Estimated by a model fitted to DFT

With surrogate r2SCAN+rVV10, we obtain for Fm-3m Al(111) on R-3m RbLaO2(0001) (remark: this method failed a lab check: work of separation) an interfacial work of separation of 0.3 J/m².

Calculations on Sr(111) on BeO(10−10) (wurtzite structure) with surrogate r2SCAN+rVV10 (remark: this method failed a lab check: a work of adhesion's change between two substrates) yield an interfacial work of separation of 0.5 J/m².

With surrogate r2SCAN+rVV10, we obtain for rhombohedral Sb2Te2Se(0001) deposited on cubic ZrO2(110) an interfacial work of separation of 0.5 J/m².

With surrogate r2SCAN+rVV10, we obtain for orthorhombic Ga(100) deposited on cubic YbIn(111) an interfacial work of separation of 1.8 J/m².